Machine-learning estimates, not calculations

Task: estimate the surrogate r²SCAN+rVV10 result for MoTe2 (0001) [P6_3/mmc] with a PtSi (100) [Pnma] overlayer (remark: this method failed a lab check: work of separation).
Answer: work of separation W_sep 0.63 J/m^2

Task: estimate the surrogate r²SCAN+rVV10 result for Pm-3m Mg3NF3(100) on Fm-3m LaP(100).
Answer: work of separation W_sep 1.19 J/m^2

Q: What does surrogate r²SCAN+rVV10 give for CuAl (001) [C2/m] with a Ta2Si (101) [I4/mcm] overlayer?
A: The work of separation W_sep is 3.54 J/m^2.

Task: estimate the surrogate r²SCAN+rVV10 result for Pb (001) on a LaPO4 (010) (monazite type) substrate (remark: this method failed a lab check: a work of adhesion's change between two substrates).
Answer: work of separation W_sep 0.33 J/m^2

Q: What does surrogate r²SCAN+rVV10 give for InI (010) [Cmcm] with a NiAs (10-10) [P6_3/mmc] overlayer (remark: this method failed a lab check: work of separation)?
A: The work of separation W_sep is 0.47 J/m^2.

Q: What does surrogate r²SCAN+rVV10 give for CuAu(101) on ZnF2(100) (rutile structure) (remark: this method has passed no lab check, and failed one on pairs that react)?
A: The work of separation W_sep is 0.43 J/m^2.

Q: What does surrogate r²SCAN+rVV10 give for SrZnF4 (001) [I4_1/a] with a Zr3Si (100) [P4_2/n] overlayer (remark: this method failed a lab check: work of separation)?
A: The work of separation W_sep is 1.72 J/m^2.

Q: What does surrogate r²SCAN+rVV10 give for Ag2O (100) [Pn-3m] with a GeO2 (01-11) [P3_121] overlayer?
A: The work of separation W_sep is 1.6 J/m^2.

Q: What does surrogate r²SCAN+rVV10 give for Fm-3m LaSe(100) on P-3m1 SrMg2As2(10-11) (remark: this method failed a lab check: work of separation)?
A: The work of separation W_sep is 0.96 J/m^2.

Q: What does surrogate r²SCAN+rVV10 give for Fd-3m YNi2(110) on F-43m BAs(110) (remark: this method failed a lab check: work of separation)?
A: The work of separation W_sep is 3.17 J/m^2.

Task: estimate the surrogate r²SCAN+rVV10 result for InGaAs2 (001) [P-4m2] [zincblende (100)] with a TiN (100) [Fm-3m] overlayer (remark: this method failed a lab check: work of separation).
Answer: work of separation W_sep 1.14 J/m^2

Q: What does surrogate r²SCAN+rVV10 give for Ni (001) on a WSi2 (101) (molybdenum disilicide type) substrate (remark: this method has passed no lab check, and failed one on pairs that react)?
A: The work of separation W_sep is 4.45 J/m^2.

Task: estimate the surrogate r²SCAN+rVV10 result for RhF3 (01-12) [R-3c] with a V5Si3 (101) [I4/mcm] overlayer (remark: this method failed a lab check: work of separation).
Answer: work of separation W_sep 3.31 J/m^2

Task: estimate the surrogate r²SCAN+rVV10 result for BaS3 (001) [P-42_1m] with a LaSe (100) [Fm-3m] overlayer (remark: this method failed a lab check: work of separation).
Answer: work of separation W_sep 1.75 J/m^2

Task: estimate the surrogate r²SCAN+rVV10 result for Li (110) on a SiO2 (101) (α-cristobalite structure) substrate (remark: this method failed a lab check: a work of adhesion's change between two substrates).
Answer: work of separation W_sep 0.42 J/m^2

Q: What does surrogate r²SCAN+rVV10 give for Ti3O (10-11) [P-31c] with a VP (10-10) [P6_3/mmc] overlayer?
A: The work of separation W_sep is 3.44 J/m^2.